# Properties predicted by machine learning for known or invented materials (not calculations)

ML-DFT (r2SCAN) run on NaMgRhH6 in No. 163 finished: ion-clamped dielectric constant (r²SCAN) = 3.65
ML-r²SCAN with HSE06 band edges run on film of Sc5Pb3 on BeTe(001) (remark: this method failed a lab check) finished: electron Schottky barrier = 1.13 eV
ML-DFT (r2SCAN) run on HfInNb2Ge2 in No. 156 finished: estimated band gap = 0.00 eV
ML-r²SCAN+rVV10 run on Pd(001) on HfO2(111) (baddeleyite structure) (remark: this method failed a lab check) finished: work of separation W_sep = 1.33 J m⁻²
ML-r²SCAN+U run on Ca3CeTa4O12 in No. 164 finished: estimated band gap = 0.00 eV
ML-DFT (r2SCAN) run on alpha-Na2Si2O5, temperature: 300 finished: average lattice thermal conductivity κL at 300 K without isotope scattering (Boltzmann transport equation, r2SCAN) = 3.02 W/mK
ML-r²SCANh run on Ag8MgZn15B8O32 in No. 82 finished: εs = 9.8
ML-r²SCAN+rVV10 run on AgGeBO4 in No. 82, point defect v(O)[0], in the oxygen-rich limit finished: defect formation enthalpy ΔHf = 3.66 eV
ML-r²SCAN with HSE06's shift run on a-SiO2-B2O3-GeO2-MgO (13.6 mol% B2O3, 13.6 mol% GeO2 and 9.1 mol% MgO, balance SiO2) (remark: a learned potential made the glass; this method failed a lab check) finished: estimated optical gap E_opt from Tauc extrapolation = 6.15 eV
ML-r²SCAN with hybrid band edges run on amorphous Zr0.9Si0.1O1.22N0.52 on GaN (remark: a learned potential made the glass; this method failed a lab check) finished: conduction-edge offset (Zr0.9Si0.1O1.22N0.52 relative to GaN) = 0.82 eV
ML-HSE06 on a learned potential's paths run on Mg2CdN2 in No. 166, migration of the cadmium vacancy, ion charge: 3, path: the easiest finished: migration energy barrier = 0.76 eV
ML-DFT (r2SCAN) run on (010)-oriented CrFeB2 surface in No. 26 finished: work function = 4.52 eV
an ML model of the study of adsorption in HSE06 (starting from r²SCAN+rVV10's structures) run on (0001)-oriented Cs2HfF6 surface in No. 164 finished: hydrogen adsorption energy calculated with the HSE06 hybrid functional = 2.28 eV
ML-HSE06+SOC run on In0.4375Ga0.5625As0.9375Sb0.0625/Hg0.1875Cd0.125Mg0.6875Se heterojunction, (001) orientation, at the in-plane lattice constant of GaP0.3125Sb0.6875 (remark: this method failed a lab check) finished: Ev(In0.4375Ga0.5625As0.9375Sb0.0625) - Ev(Hg0.1875Cd0.125Mg0.6875Se) = 1.25 eV
ML-r²SCAN, quasi-harmonic to first order run on La2Al2Cu3 in No. 12 finished: mean linear thermal expansion coefficient at 300 K from r2SCAN = 14.0 ×10⁻⁶ K⁻¹
ML-DFT (r2SCAN) run on Li2ZrSe3 in C2/m, (001) surface finished: surface formation energy = 0.38 J m⁻²